| formula | space group | functional | Fermi velocity vF (rms) [×10⁵ m/s] |
|---|---|---|---|
| cubic SrPd4Ga | F-43m | ML-r²SCAN | 5.13 |
| orthorhombic Ge14FeGa | Amm2 | ML-r²SCAN | 3.63 |
| orthorhombic Ti3HfNb4 | Immm | ML-r²SCAN | 3.26 |
| monoclinic V4Tc5 | C2/m | ML-r²SCAN | 4.81 |
| rhombohedral Ba2Pd6AuB | R-3m | ML-r²SCAN | 4.91 |
| tetragonal Bi8CoGa2 | P-4m2 | ML-r²SCAN | 5.29 |
| rhombohedral Zr3ScMnWN6 | R-3m | ML-r²SCAN | 4.33 |
| tetragonal Y2CaGa9 | P4/mmm | ML-r²SCAN | 8.7 |
| Y4CaPS2 | P2/m | ML-r²SCAN | 3.88 |
| thiospinel CuHf2S4 | - | ML-r2SCAN+rVV10 | 4.77 |
| orthorhombic AcMg2Sc2Ga2 | Cmmm | ML-r²SCAN | 3.35 |
| Zr2Nb4Fe3C3 | P3m1 | ML-r²SCAN | 2.02 |
| orthorhombic Fe3Ni3Ru2 | Pmmm | ML-r²SCAN | 3.45 |
| hexagonal Ba5Ca6Mg5In | P63/mmc | ML-r²SCAN | 2.22 |
| Ca3CuZn3 | C2/m | ML-r²SCAN | 4.39 |
| Sr2Ca7Mg8Zr2 | P-3m1 | ML-r²SCAN | 2.65 |
| orthorhombic CaBiCd2O6 | Pmc21 | ML-r2SCAN+U | 1.16 |
| orthorhombic ScRhZn2 | Pmmn | ML-r²SCAN | 5.25 |
| monoclinic Sc4Nb5Ge3C4 | C2/m | ML-r²SCAN | 2.95 |
| tetragonal TaV5Rh2 | P-4m2 | ML-r²SCAN | 3.80 |
| triclinic SrLa3Rh3C5 | P-1 | ML-r²SCAN | 2.74 |
| tetragonal Ti3Ru2Zn | P4/mmm | ML-r²SCAN | 4.01 |
| tetragonal Ca2Ir3CuAl4 | P-4m2 | ML-r²SCAN | 5.42 |
| monoclinic Sr2CuGe | P21/m | ML-r²SCAN | 3.36 |